germanium(110) (Fd-3m)/strontium titanate (110) (Pm-3m) interface by ML-r2SCAN+rVV10 with HSE06 band edges -> valence band discontinuity ΔEv (positive if higher in Ge) 3.39 eV
triclinic GdGa7Si16O40(O2)4 (P1) by ML-r2SCAN+rVV10 -> formation energy per atom -2.61 eV atom⁻¹
orthorhombic RbGe3P3 (Pmc2_1) by ML-r2SCAN+rVV10 -> αV/3 at 300 K 13.4 ppm/K
trigonal MnSiHg3Se2S4 (P3m1) by ML-r²SCAN -> conduction-band effective mass 0.175 m0